Surrogate-model predictions

compound  symmetry  case  theory  result
SiC  P63mc  iron hopping via vacancies, 4H, on C's site, paired with a vacancy of C, charge +1  surrogate r2SCAN  migration energy 4.73 eV
ZrO2  -  mobile interstitial Ge [0], tetragonal  surrogate r2SCAN  activation energy for migration 1.23 eV